| Compound | Symmetry | Method | Remark | Predicted band gap [eV] |
|---|---|---|---|---|
| AlCrSe$_3$ | Cmc2$_1$ | ML-GW (G0W0 from r²SCAN) | - | 1.82 |
| I$_2$O$_2$Te | Cc | ML-HSE06 | - | 1.70 |
| CuOPSi | Pmc2$_1$ | ML-HSE06 | - | 0.82 |
| AlLaO$_6$Ru | P312 | ML-HSE06 | - | 0.87 |
| AuBr$_6$CaRb$_2$ | P1 | ML-HSE06 | - | 1.24 |
| Be$_2$Er$_2$GeO$_7$ | P2$_1$/c | ML-HSE06 | 4f levels left out | 6.41 |
| O$_{32}$S$_7$SiTe$_8$ | P1 | ML-HSE06 | - | 4.28 |
| AgGeMgNaTe$_4$ | I$\bar{4}$ | ML-HSE06 | - | 1.47 |
| RhSbSc | P$\bar{6}$2m | ML-HSE06 | - | 0.00 |
| Na$_2$RbS$_4$Sb | I$\bar{4}$2m | ML-HSE06 | - | 3.37 |
| C18H12F4MnNb2O6 | P-1 | ML-HSE06 | - | 2.83 |
| gallium oxide bromide | Pnma | an ML model of an optimally tuned hybrid with spin-orbit coupling | - | 5.11 |
| MoS$_4$Se$_2$Ta$_2$ | P3m1 | ML-HSE06 | - | 0.00 |
| Ca$_2$Te$_3$Yb | P$\bar{3}$m1 | ML-HSE06 | - | 1.46 |
| Cu2AlRhO4 | Fdd2 | ML-HSE06 | - | 2.19 |
| Ca4AgTe5 | P3m1 | ML-HSE06 | - | 0.00 |
| Zn3BeTe4 | Pmn21 | ML-HSE06 | - | 2.70 |
| MoSiTe$_3$ | R$\bar{3}$ | ML-HSE06 | - | 1.24 |
| Ag$_6$Ra$_3$S$_{11}$Si$_3$Te$_3$ | Cmcm | ML-HSE06 | - | 1.37 |
| AgCl$_{11}$Li$_2$SbTl$_2$Y | C2 | ML-HSE06 | - | 4.00 |
| C$_2$CdN$_4$Sr | Pbca | an ML model of an optimally tuned hybrid with spin-orbit coupling | - | 5.37 |
| SrSb3(AlO3)4 | R32 | ML-HSE06 | - | 0.04 |
| Cs$_3$H$_3$Li$_2$S$_4$ | P2$_1$/m | ML-G0W0 with spin-orbit coupling | - | 5.32 |
| MoSn$_3$Sr$_9$Te$_5$ | P$\bar{1}$ | ML-evGW0 | - | 0.96 |
| NiS$_5$Zr | P$\bar{4}$m2 | ML-HSE06+D3 | - | 0.60 |
| BrF$_2$KO$_2$ | P2$_1$/m | ML-HSE06 | - | 5.24 |
| C$_9$CoF$_{17}$Sb$_6$ | P2$_1$ | ML-HSE06 | - | 3.03 |
| BaH$_4$Cl$_2$O$_{10}$·2H$_2$O | C2/c | ML-HSE06 | - | 7.83 |
| Ni(IO$_4$)$_2$·6H$_2$O | P$\bar{3}$ | ML-HSE06 | - | 3.98 |
| Ba$_2$Ru$_2$Sb$_4$Zn | I4/mmm | ML-HSE06 | - | 0.00 |
| Mn$_3$MoO$_6$ | R3 | ML-HSE06 | - | 1.82 |
| SrBeS2 | I-42d | ML-HSE06 | - | 3.60 |